Surrogate-model predictions

{"compound": "wurtzite AlN", "space_group": "P63mc", "system": "P on Al's site next to Zn on Al's site", "method": "ML-HSE06", "complex binding energy for (P_Al-Zn_Al)′′′ from P_Al′′ + Zn_Al′ (positive = bound) [eV]": -0.63}
{"compound": "4H-SiC", "system": "Pd at the Si position paired with Ge at the Si position", "method": "estimated HSE06", "complex binding energy for (Ge_Si-Pd_Si)′′ from Ge_Si× + Pd_Si′′ (positive = bound) [eV]": -0.11}